# Neural-network predictions for known or invented materials

compound, space group, functional, interband imaginary permittivity ε″ at 3 eV
cubic TiAuZn2, No. 216, ML-r²SCAN, 12.9
orthorhombic Ca2AgZn, No. 25, ML-r²SCAN, 3.30
tetragonal CaThNi4P4, No. 123, ML-r²SCAN, 10.4
Nb3B2Ta, P63/mmc, ML-r²SCAN, 19.4
triclinic LaRuAs2, No. 2, ML-r²SCAN, 13.2
CeRhSn2, Cmcm, ML-r²SCAN, 12.2
monoclinic Ba3Ti2Pd4, No. 12, ML-r²SCAN, 11.0
rhombohedral CaPtAuAl5, No. 166, ML-r²SCAN, 15.9
orthorhombic CaYPt2, No. 38, ML-r²SCAN, 12.7
orthorhombic Ti2Cu2Zn, No. 71, ML-r²SCAN, 11.8
orthorhombic Zr4CdSbN, No. 63, ML-r²SCAN, 13.1
orthorhombic Fe4AlO, No. 63, ML-r²SCAN, 12.7